Estimated by a model fitted to DFT

compound	system	theory	binding energy with pair and constituents neutral [eV]
monoclinic HfO2	single Hf vacancy paired with the Fe_Hf substitutional defect at nearest-neighbour distance	ML-predicted HSE06	0.49